Surrogate-model predictions

{"formula": "Os(0001) on Al-ended V2AlC(0001) (211 MAX structure)", "xc": "surrogate r2SCAN+rVV10", "remark": "this method has passed no lab check, and failed one on pairs that react", "work of separation [J/m²]": 4.65}